Machine-learning estimates, not calculations

compound  functional  remark  result
Rb2O (111) [Fm-3m] on a CaO2H2 (0001) [P-3m1] substrate  ML-predicted r2SCAN+rVV10  -  separation work 0.3 J m-2
P63/mmc Pt2Si3(0001) on Pnma Cr3C(010)  ML-predicted r2SCAN+rVV10  -  separation work 4.94 J m-2
Nb3Ge (111) [Pm-3n] on a SnS2 (0001) [P-3m1] substrate  ML-predicted r2SCAN+rVV10  this method failed a lab check: work of separation  separation work 3.46 J m-2
Fe (100) [Im-3m] on an YH2 (110) [Fm-3m] substrate  ML-predicted r2SCAN+rVV10  -  separation work 2.19 J m-2
YAg (111) [Pm-3m] on an Au (110) [Fm-3m] substrate  ML-predicted r2SCAN+rVV10  -  separation work 3.73 J m-2
Pb(111) on C(0001) (graphite structure)  ML-predicted r2SCAN+rVV10  this method failed its lab check  ideal work of separation (W_sep) 0.36 J m-2
Ni2Si (100) [Pnma] on a Tm2O2S (01-11) [P-3m1] substrate  ML-predicted r2SCAN+rVV10  this method failed a lab check: work of separation  separation work 1.8 J m-2
TaB (111) [Cmcm] on a RuO2 (101) [P42/mnm] substrate  ML-predicted r2SCAN+rVV10  -  separation work 4.16 J m-2
Hf5Al3N (0001) [P63/mcm] on an InP (111)B [F-43m] substrate  ML-predicted r2SCAN+rVV10  this method failed a lab check: work of separation  separation work 2.8 J m-2
Ru (0001) [P63/mmc] on a PrAlO3 (0001) [R-3c] substrate  ML-predicted r2SCAN+rVV10  this method failed a lab check: work of separation  separation work 1.36 J m-2
Cmc21 Sr2Nb2O7(010) on Pca21 HfO2(110)  ML-predicted r2SCAN+rVV10  -  separation work 1.5 J m-2
NbSe2 (0001) [P63/mmc] on a TaN (10-11) [P-62m] substrate  ML-predicted r2SCAN+rVV10  -  separation work 1.26 J m-2
Pd (100) [Fm-3m] on a Bi2TeO6 (010) [Cmce] substrate  ML-predicted r2SCAN+rVV10  this method failed a lab check: work of separation  separation work 1.55 J m-2
I4/mcm Fe2B(001) on Im-3m Li(100)  ML-predicted r2SCAN+rVV10  -  separation work 2.85 J m-2
Rh (111) coating on TiAl-terminated antiperovskite-structured Ti3AlC (001)  ML-predicted r2SCAN+rVV10  this method has passed no lab check, and failed one on pairs that react  ideal work of separation (W_sep) 4.83 J m-2
TbMg (100) [Pm-3m] on a Dy2O2Te (102) [I4/mmm] substrate  ML-predicted r2SCAN+rVV10  this method failed a lab check: work of separation  separation work 1.69 J m-2
Ir (110) [Fm-3m] on a PtGe (011) [Pnma] substrate  ML-predicted r2SCAN+rVV10  -  separation work 3.54 J m-2
Pd3B (110) [Pnma] on a MoO2 (001) [P42/mnm] substrate  ML-predicted r2SCAN+rVV10  -  separation work 1.92 J m-2
LuRh2 (100) [Fd-3m] on a Ru5Si3 (010) [Pbam] substrate  ML-predicted r2SCAN+rVV10  -  separation work 4.44 J m-2
LuS (100) [Fm-3m] on a PdGe (011) [Pnma] substrate  ML-predicted r2SCAN+rVV10  -  separation work 1.77 J m-2
VFeSb (110) [F-43m] on an YScO3 (001) [Pnma] substrate  ML-predicted r2SCAN+rVV10  -  separation work 2.37 J m-2
PtCoO2 (01-12) [R-3m] on a TiNiSn (110) [F-43m] substrate  ML-predicted r2SCAN+rVV10  this method failed a lab check: work of separation  separation work 3.47 J m-2
BaSe3 (100) [P-421m] on a CdSe (10-10) [P63mc] substrate  ML-predicted r2SCAN+rVV10  -  separation work 0.74 J m-2
Fm-3m Al(110) on P-1 Te3SeO8(001)  ML-predicted r2SCAN+rVV10  this method failed a lab check: work of separation  separation work 0.62 J m-2
Pnma CoB(210) on Fd-3m NdPt2(100)  ML-predicted r2SCAN+rVV10  -  separation work 3.37 J m-2
Lu (10-11) [P63/mmc] on a ThSiO4 (100) [I41/amd] substrate  ML-predicted r2SCAN+rVV10  this method failed a lab check: work of separation  separation work 1.9 J m-2
VNi3 (101) [I4/mmm] on a ZnSe (111)A [F-43m] substrate  ML-predicted r2SCAN+rVV10  this method failed a lab check: work of separation  separation work 2.38 J m-2
SmRh (111) [Pm-3m] on a TaIr3 (111) [Pm-3m] substrate  ML-predicted r2SCAN+rVV10  -  separation work 4.01 J m-2
SnWO4 (010) [Pnna] on a BiGaO3 (001) [Pcca] substrate  ML-predicted r2SCAN+rVV10  -  separation work 0.62 J m-2
LuRh2 (110) [Fd-3m] on a Ti3AlC2 (0001) [P63/mmc] substrate  ML-predicted r2SCAN+rVV10  -  separation work 4.58 J m-2
Zn(0001) on V-ended V2AlC(0001) (211 MAX structure)  ML-predicted r2SCAN+rVV10  this method has passed no lab check, and failed one on pairs that react  ideal work of separation (W_sep) 3.33 J m-2
Mo3B2 (110) [P4/mbm] on a FeAl6 (100) [Cmcm] substrate  ML-predicted r2SCAN+rVV10  -  separation work 4.17 J m-2